Crystal & Symmetry & Theory & Remark & Predicted band gap [eV] \\
\hline
Ge$_{13}$H$_{21}$NaO$_4$ & P1 & ML-hybrid DFT (HSE06) & - & 3.35 \\
RbNa7(C2O4)4 & P1 & ML-hybrid DFT (HSE06) & - & 5.20 \\
Li$_3$Zn$_3$As$_2$Sb & F$\bar{4}$3m & ML-hybrid DFT (HSE06) & - & 1.06 \\
Ir$_2$MoO$_7$ & P$\bar{6}$m2 & ML-hybrid DFT (HSE06) & - & 0.00 \\
Cr$_2$O$_3$(PO$_4$) & P2$_1$ & ML-hybrid DFT (HSE06) & - & 1.81 \\
Zn2SnSiAs4 & I-4 & ML-HSE06 with spin-orbit coupling & - & 1.27 \\
Ca$_2$BiNpO$_6$ & C2/m & ML-hybrid DFT (HSE06) & - & 2.64 \\
Na$_2$GaSbSe$_4$ & P2/m & ML-hybrid DFT (HSE06) & - & 0.63 \\
BiCeCl$_7$ & P1 & ML-hybrid DFT (HSE06) & - & 2.60 \\
TaCo2Ir & P4/mmm & ML-hybrid DFT (HSE06) & - & 0.00 \\
Dy$_2$O$_2$(CO$_3$) & Cmcm & ML-hybrid DFT (HSE06) & 4f levels left out & 6.07 \\
Cs5RbBr6 & C2/m & ML-hybrid DFT (HSE06) & - & 5.57 \\
BaAl$_2$Sn$_2$ & P4/nmm & ML-hybrid DFT (HSE06) & - & 0.00 \\
ErAgSn & P6$_3$mc & ML-HSE06 with spin-orbit coupling & 4f levels left out & 0.00 \\
RbBeNbO4 & Pna21 & ML-DD-r2SCANH with spin-orbit coupling & - & 8.11 \\
Pd(LiF$_4$)F & C2/c & ML-hybrid DFT (HSE06) & - & 2.85 \\
Mo$_3$O$_4$Br$_2$ & P2$_1$ & ML-hybrid DFT (HSE06) & - & 1.37 \\
RhN$_2$ & Pna2$_1$ & ML-hybrid DFT (HSE06) & - & 0.30 \\
K$_6$Na$_{14}$Be$_6$Si$_3$O$_{22}$ & P4$_2$/mnm & ML-hybrid DFT (HSE06) & - & 4.66 \\
Rb6MgGe2O8 & P-1 & ML-hybrid DFT (HSE06) & - & 4.52 \\
Ba$_2$SeBr$_2$ & P$\bar{3}$m1 & ML-hybrid DFT (HSE06) & - & 4.10 \\
K$_2$TlIrF$_6$ & R3 & ML-hybrid DFT (HSE06) & - & 4.16 \\
CdCu$_6$Hg$_2$Ge$_3$S$_{12}$ & P$\bar{1}$ & ML-G0W0 with spin-orbit coupling & - & 0.82 \\
HfAuGa & F$\bar{4}$3m & ML-HSEsol & - & 0.82 \\
Sn$_{17}$H$_{14}$NOP & P$\bar{1}$ & ML-hybrid DFT (HSE06) & - & 0.97 \\
KBiTi$_2$O$_6$ & Pmm2 & ML-hybrid DFT (HSE06) & - & 4.00 \\
GaGePS & P-6m2 & ML-hybrid DFT (HSE06) & - & 1.38 \\
V$_4$Zn$_8$BiP$_3$Se$_{16}$ & P2$_1$ & ML-hybrid DFT (HSE06) & - & 1.38 \\
Cd$_2$ScAl$_5$Te$_5$Se$_6$ & R$\bar{3}$m & ML-HSE06+D3 & - & 2.29 \\
K$_2$YIO$_6$ & P3 & ML-hybrid DFT (HSE06) & - & 4.25 \\
Al$_2$Te$_5$ & C2/m & ML-HSE06+D3 & - & 1.40 \\
CoCu$_2$Si$_3$O$_9$ & Pmc2$_1$ & ML-hybrid DFT (HSE06) & - & 3.46 \\